Estimates for ideal, clean interfaces

crystal & functional & remark & work of separation W$_{sep}$ [J/m^2] \\
\hline
P-3m1 ZrTe2(0001) on Fd-3m MgCu2(110) & estimated r2SCAN+rVV10 & - & 1.3 \\
monoclinic Ta$_6$S (001) on orthorhombic magnesium dititanate (001) & estimated r2SCAN+rVV10 & this method failed a lab check: work of separation & 3.1 \\
hexagonal SrPd$_5$ (10$\bar{1}$0) on cubic zirconium nitride (100) & estimated r2SCAN+rVV10 & - & 3 \\
Fm-3m Pt(111) on Imm2 Cu2SnTe3(121) & estimated r2SCAN+rVV10 & - & 2.4 \\
tetragonal cobalt distannide (100) on L12 NbIr$_3$ (110) & estimated r2SCAN+rVV10 & - & 3.6 \\
CrB-type tantalum monoboride (010) on Heusler Co$_2$MnSn (100) & estimated r2SCAN+rVV10 & - & 5.3 \\
tetragonal trinickel phosphide (100) on silicon carbide (110) (F$\bar{4}$3m) & estimated r2SCAN+rVV10 & this method failed a lab check: work of separation & 3.1 \\
η′-Cu$_6$Sn$_5$ (001) on tetragonal HfSiS (001) & estimated r2SCAN+rVV10 & - & 0.7 \\
P63/mmc Cd(10-10) on Fm-3m CaF2(110) & estimated r2SCAN+rVV10 & this method failed a lab check: work of separation & 0.4 \\
cubic Pd$_{13}$Te$_3$ (100) on cubic cadmium telluride (100) & estimated r2SCAN+rVV10 & this method failed a lab check: work of separation & 1.7 \\
barium (110) bonded to lithium chloride (110) & estimated r2SCAN+rVV10 & this method failed a lab check: a work of adhesion's change between two substrates & 0.5 \\
trigonal zirconium ditelluride (0001) on wurtz-stannite Cu$_2$CdSiS$_4$ (110) & estimated r2SCAN+rVV10 & this method failed a lab check: work of separation & 0.2 \\